# Estimates from a network trained on simulations (not first-principles results)

With ML-r2SCANh, we obtain for Bi₂Ge₃O₉ (space group No. 15) an ion-clamped dielectric constant of 3.91.
With ML-r2SCANh, we obtain for HgBe₄Ge₅As₁₀ (space group No. 82) an ion-clamped dielectric constant of 11.7.
With ML-r2SCAN and r2SCAN+rVV10, we obtain for Cd₂In₂S₅ (space group No. 2) an ion-clamped dielectric constant of 6.33.
Calculations on HgAl₂Te₄ (space group No. 82) with ML-r²SCAN yield an optical dielectric constant calculated with r2SCAN of 8.2.
Calculations on NiGaO₃ (space group No. 14) with ML-r2SCAN+U and HSE06 yield an ion-clamped dielectric constant of 6.98.
With ML-HSE06, we obtain for AgGaTeS (space group No. 24) an ion-clamped dielectric constant of 7.24.
Calculations on YbRe₃O₁₂ (space group No. 176) with ML-r²SCAN yield an ion-clamped dielectric constant of 3.13.
Calculations on TlCoBr₃ (space group No. 221) with ML-HSE06 yield an ion-clamped dielectric constant of 4.93.
Calculations on Ba₃Sm₄O₉ (space group No. 12) with ML-HSE06 yield an ion-clamped dielectric constant of 3.83.
Calculations on La₂Sm₆AsP₃O₁₈ (space group No. 12) with ML-HSE06 yield an ion-clamped dielectric constant of 3.80.
Calculations on antiperovskite Sr₃PN (space group No. 221) with ML-r2SCAN and r2SCAN+rVV10 yield an ion-clamped dielectric constant of 7.33.
Calculations on Ca₂VO₄ (space group No. 139) with ML-PBEsol+U yield an ion-clamped dielectric constant of 5.43.
Calculations on phosphorus monoxide (PO) (space group No. 59) with ML-r2SCAN+U and HSE06 yield an ion-clamped dielectric constant of 3.96.
With ML-HSE06, we obtain for Cs₂BeCrSe₄ (space group No. 70) an ion-clamped dielectric constant of 4.51.
With ML-r2SCAN+U, we obtain for Rb₃VF₈ (space group No. 186) an ion-clamped dielectric constant of 2.40.
With ML-HSE06, we obtain for Cr₃AsCl₈O₂ (space group No. 5) an ion-clamped dielectric constant of 3.61.
Calculations on BeSi₂Hg₄GeTe₄S₄ (space group No. 13) with ML-HSE06 yield an ion-clamped dielectric constant of 8.7.
Calculations on Al₂Ti₂PbGeSiO₁₃ (space group No. 143) with ML-r²SCAN yield an ion-clamped dielectric constant of 4.21.
Calculations on PtSnMoO₆ (space group No. 102) with ML-HSE06 yield an ion-clamped dielectric constant of 6.77.
Calculations on RbGeVBr₆ (space group No. 149) with ML-r2SCAN and HSE06 yield an ion-clamped dielectric constant of 3.90.
With ML-HSE06, we obtain for Fr₂Rb₂LiAgSb₂F₁₂ (space group No. 2) an ion-clamped dielectric constant of 2.36.
With ML-r²SCAN, we obtain for KLi₇Be₄Ge₄O₁₆ (space group No. 4) an optical dielectric constant calculated with r2SCAN of 2.81.
Calculations on Ca11AlP9 (space group Iba2) with ML-r2SCAN and HSE06 yield an ion-clamped dielectric constant of 7.56.
Calculations on CdZn2AsI3 (space group Pmm2) with ML-r²SCAN yield an optical dielectric constant calculated with r2SCAN of 5.60.